Estimated by a model fitted to DFT

Calculations on a film of SrS(100) (Fm-3m) on Ga4GeO8(001) (C2/m) with ML-estimated r²SCAN+rVV10 yield a work per unit area to separate the interface into two free surfaces of 0.9 J m⁻². With ML-estimated r²SCAN+rVV10, we obtain for Fm-3m DyH2(110) on Fm-3m CaS(100) (remark: this method failed a lab check: work of separation) a work per unit area to separate the interface into two free surfaces of 0.5 J m⁻². With ML-estimated r²SCAN+rVV10, we obtain for a film of Ti2GaN(0001) (P6_3/mmc) on CaMg2Sb2(0001) (P-3m1) (remark: this method failed a lab check: work of separation) a work per unit area to separate the interface into two free surfaces of 2.1 J m⁻². Calculations on a film of CsS(011) (Immm) on BiTaO4(010) (Pnna) with ML-estimated r²SCAN+rVV10 yield a work per unit area to separate the interface into two free surfaces of 0.7 J m⁻². Calculations on P63/mmc Sr(10-10) on C2/m Nb2Se(001) with ML-estimated r²SCAN+rVV10 yield a work per unit area to separate the interface into two free surfaces of 1.3 J m⁻². Calculations on a film of Nb3Si2(100) (P4/mbm) on Mo(110) (Im-3m) with ML-estimated r²SCAN+rVV10 yield a work per unit area to separate the interface into two free surfaces of 4.3 J m⁻². Calculations on a film of Ni2B(101) (I4/mcm) on SrZn2As2(10-11) (P-3m1) with ML-estimated r²SCAN+rVV10 (remark: this method failed a lab check: work of separation) yield a work per unit area to separate the interface into two free surfaces of 2.1 J m⁻². With ML-estimated r²SCAN+rVV10, we obtain for a film of CuSe2(010) (Pnnm) on BaCl2(001) (Pnma) (remark: this method failed a lab check: work of separation) a work per unit area to separate the interface into two free surfaces of 0.3 J m⁻². Calculations on I4/mmm Y2BiO2(101) on Pm-3m ErMg(100) with ML-estimated r²SCAN+rVV10 yield a work per unit area to separate the interface into two free surfaces of 2.1 J m⁻². With ML-estimated r²SCAN+rVV10, we obtain for I4/mmm La2BiO2(103) on P4/mmm CoPt(101) a work per unit area to separate the interface into two free surfaces of 1.8 J m⁻². Calculations on a film of LaZn(100) (Pm-3m) on NiB(110) (Cmcm) with ML-estimated r²SCAN+rVV10 yield a work per unit area to separate the interface into two free surfaces of 3.3 J m⁻². Calculations on a film of Zr2InN(0001) (P6_3/mmc) on TiSb2(110) (I4/mcm) with ML-estimated r²SCAN+rVV10 yield a work per unit area to separate the interface into two free surfaces of 3.5 J m⁻². Calculations on a film of K(110) (Im-3m) on InSe(0001) (P6_3/mmc) with ML-estimated r²SCAN+rVV10 (remark: this method failed a lab check: work of separation) yield a work per unit area to separate the interface into two free surfaces of 0.7 J m⁻². Calculations on a film of Pb(110) (Fm-3m) on CuI(100) (F-43m) with ML-estimated r²SCAN+rVV10 (remark: this method failed a lab check: work of separation) yield a work per unit area to separate the interface into two free surfaces of 0.5 J m⁻². With ML-estimated r²SCAN+rVV10, we obtain for a film of Ta3Al2C(100) (P4_132) on Nb(100) (Im-3m) a work per unit area to separate the interface into two free surfaces of 4.6 J m⁻². With ML-estimated r²SCAN+rVV10, we obtain for a film of WB2(0001) (P6_3/mmc) on PbBr2(001) (Pnma) (remark: this method failed a lab check: work of separation) a work per unit area to separate the interface into two free surfaces of 1.6 J m⁻². Calculations on a film of CaSO4(010) (Cmcm) on TbN(100) (Fm-3m) with ML-estimated r²SCAN+rVV10 yield a work per unit area to separate the interface into two free surfaces of 0.7 J m⁻². Calculations on a film of Nb3Sn(100) (Pm-3n) on Co(100) (Fm-3m) with ML-estimated r²SCAN+rVV10 yield a work per unit area to separate the interface into two free surfaces of 3.6 J m⁻². With ML-estimated r²SCAN+rVV10, we obtain for a film of BiTaO4(010) (Pnna) on BaSnO3(110) (Pm-3m) a work per unit area to separate the interface into two free surfaces of 0.9 J m⁻². With ML-estimated r²SCAN+rVV10, we obtain for a film of Os(10-10) (P6_3/mmc) on XeF3(11-1) (P2_1/c) (remark: this method failed a lab check: work of separation) a work per unit area to separate the interface into two free surfaces of 3.8 J m⁻². With ML-estimated r²SCAN+rVV10, we obtain for a film of HgCdTe2(112) (P-4m2) [zincblende (110)] on Ca4As2O(001) (I4/mmm) a work per unit area to separate the interface into two free surfaces of 0.5 J m⁻². Calculations on a film of Hf2S(10-10) (P6_3/mmc) on CaF2(111) (Fm-3m) with ML-estimated r²SCAN+rVV10 (remark: this method failed a lab check: work of separation) yield a work per unit area to separate the interface into two free surfaces of 0.8 J m⁻². With ML-estimated r²SCAN+rVV10, we obtain for Ag(001) on a N-terminated Ti3AlN(001) (antiperovskite type) substrate (remark: this method has passed no lab check, and failed one on pairs that react) a reversible work per unit area to separate the interface into two free surfaces of 1.9 J m⁻². With ML-estimated r²SCAN+rVV10, we obtain for a film of ZrN(100) (Fm-3m) on LaSn3(110) (Pm-3m) a work per unit area to separate the interface into two free surfaces of 1.4 J m⁻².